Q: What does ML-DFT (r2SCAN) give for the (0001) surface of Zr3Sc4Ga2FeCu6 [P3m1]?
A: The γ_surf is 1.62 J/m².